NdNi₂In [Pmma, No. 51] by ML-r2SCAN meta-GGA => abs. cross section per particle volume (small sphere in water, 700–1350 nm) 5.1 μm²/μm³
CoAl₂Si [P4/mnc, No. 128] by ML-r2SCAN meta-GGA => abs. cross section per particle volume (small sphere in water, 700–1350 nm) 4.5 μm²/μm³
Ca₈MnIn₅Ir₁₂ [C2/m, No. 12] by ML-r2SCAN meta-GGA => abs. cross section per particle volume (small sphere in water, 700–1350 nm) 5.0 μm²/μm³
V₃BP [Cmcm, No. 63] by ML-r2SCAN meta-GGA => abs. cross section per particle volume (small sphere in water, 700–1350 nm) 4.4 μm²/μm³